Predictions of a model fitted to DFT for possibly hypothetical materials:

TiCo12Ni2Pt in R-3m by ML-r2SCAN => plasma energy ħω_p 4.0 eV
Co2NiAl2 in I4mm, Al–Co exchange defect, charge: 0 by ML-r2SCAN => site-exchange energy for two neighboring atoms 0.5 eV
MoSSe monolayer (S side down) contacted by Al(111) by ML-r2SCAN+rVV10 with HSE06 band edges (remark: this method failed a lab check) => Schottky barrier to the conduction band 0.3 eV
amorphous B39Y33Si28 oxide by ML-r2SCAN+rVV10 (remark: a learned potential made the glass) => Young modulus 77 GPa
amorphous SiO2–HfO2 dielectric stack incorporating a layer of La–Te–O with cation fractions of 50% La and 50% Te by ML-r2SCAN (remark: a learned potential made the glass; this method failed a lab check; the HfO2 is largely crystalline) => threshold voltage shift ΔVth -0.63 V
SnMn(BO3)2 in P-1, temp. 300 K by ML-r2SCAN+U => isotopically pure lattice thermal conductivity 10 W/(m K)
Ba(110) on MoO2(010) (tugarinovite structure) by ML-r2SCAN+rVV10 (remark: this method failed a lab check) => interfacial work of separation 2.1 J/m²
non-crystalline Sn–Ge–Te–Se (7 at.% Sn, 16 at.% Ge, 28 at.% Te and 49 at.% Se) by ML-r2SCAN+rVV10 (remark: a learned potential made the glass) => Young modulus 17 GPa
MgTiIr2 in I4/mmm by ML-r2SCAN => E_form -0.8 eV per atom
Sr2ZnTiS5 in Cmc21 by ML-r2SCAN, without spin-orbit coupling, over all directions => me* 1.1 mₑ
HfS2 monolayer contacted by Bi(01-12) by ML-r2SCAN+rVV10 with HSE06 band edges (remark: this method failed a lab check) => Schottky barrier to the conduction band 0.3 eV
film of Ir(111) on Nb2O5(111) by ML-r2SCAN+rVV10 with HSE06 band edges => Schottky barrier to the conduction band 0.9 eV
Zr3V9Cu8S24N8 in P-3m1 by ML-r2SCAN+rVV10 => predicted electronic band gap 0.0 eV
C26H19N3O6 in C2 by ML-r2SCAN => electronic part of the relative permittivity at the r²SCAN level 3.1
Sc2V2O7 in C2/m by ML-HSE06 => predicted electronic band gap 2.0 eV
Y4N3Br(107) slab in P4/mmm by ML-r2SCAN => specific surface energy 0.9 J/m²
amorphous SiO2–HfO2 dielectric stack incorporating a layer of P–Nb–O with cation fractions of 75% P and 25% Nb by ML-r2SCAN (remark: a learned potential made the glass; this method failed a lab check; the HfO2 is largely crystalline) => threshold voltage shift ΔVth -0.47 V
interface between Co3B and Si(111) by ML-r2SCAN => specific interface energy γi 0.5 J/m²
Tb4TeSe3O12F4 in P21/m by ML-HSE06 => ε∞ 3.1
orthorhombic Y3Ge5(010)/cubic BaTe(100) by ML-r2SCAN+rVV10 with HSE06 band edges (remark: this method failed a lab check) => Schottky barrier to the conduction band 0.6 eV
barium hexafluorogermanate (BaGeF6) in R-3m, Al_{Ge} defect by ML-HSE06 (remark: further charges may be stable) => trap level Et − Ev (0/-1) 1.5 eV
Tl4SrBr6 in P4/mnc by ML-r2SCAN+rVV10 => me* 0.5 mₑ
YCrTiS6 in P31 by ML-r2SCAN+U => E_form -1.3 eV per atom
Mg15PtHf8O32(1-20) slab in P1, from the bulk band edges by ML-r2SCAN+rVV10 => IP 4.7 eV
NaTaO3/LaxBi1−xGaO3 (x = 0.5) (substrate: LaAl0.25Sc0.75O3(001)) by an ML model of a dielectric-dependent hybrid + SOC (remark: this method failed a lab check) => VBO (NaTaO3 relative to La0.5Bi0.5GaO3) -0.7 eV
amorphous Ba63Si17Cr14Al6 oxide by ML-r2SCAN+rVV10 (remark: a learned potential made the glass) => formation energy per atom -3.1 eV per atom
Ba2Zr(CN2)N2 in P-3m1, temperature: 300 by ML-r2SCAN => isotropic average of the lattice thermal conductivity tensor at room temperature without isotopic disorder (phonon Boltzmann equation, r2SCAN meta-GGA) 2.3 W/(m K)
Rh3Cd2 in P4/m by ML-r2SCAN => E_form -0.1 eV per atom
interface between Be5Au and InAlAs2(110) by ML-r2SCAN with HSE06 band edges (remark: this method failed a lab check) => Schottky barrier to the conduction band 0.4 eV
amorphous Si53Mo32Hf15 oxide by ML-r2SCAN+rVV10 (remark: a learned potential made the glass) => formation energy per atom -2.8 eV per atom
L10 MnPt(110) on top of tetragonal ZrO2(101) by ML-r2SCAN+rVV10 (remark: this method failed a lab check) => interfacial work of separation 1.5 J/m²
Na3Sr3Sc3Al2I8F18 in P21/c by ML-r2SCAN+rVV10 => hole effective mass 1.8 mₑ